Properties predicted by machine learning for real and hypothetical materials (not first-principles results).

We ran ML-r2SCAN+rVV10 with HSE06 band edges on F-43m Li2AgSb(100) on P-4m2 AlInAs2(001) [zincblende (100)] and found that its valence offset (film less substrate) is 1.4 eV.

We ran ML-r2SCAN+rVV10 with HSE06 band edges on rubidium auride (110) with a gadolinium aluminate (001) overlayer (remark: 4f levels left out) and found that its valence offset (film less substrate) is -2.8 eV.

When AlGaN2(100) [wurtzite (11-20)] with an InGaSb2(100) [zincblende (110)] overlayer is calculated with ML-r2SCAN+rVV10 with HSE06 band edges, the valence offset (film less substrate) is 2.3 eV.

When Fm-3m RbI(110) on F-43m GaSb(110) is calculated with ML-r2SCAN+rVV10 with HSE06 band edges, the valence offset (film less substrate) is -2.7 eV.